Surrogate-model predictions

* VIr₃(110) grown on AlNbO₄(20-1): ML-r²SCAN+rVV10 (remark: this method failed a lab check: work of separation) work of separation 1.1 J/m²
* I41md NbP(103) on Cmcm ZrSi2(021): ML-r²SCAN+rVV10 work of separation 2.2 J/m²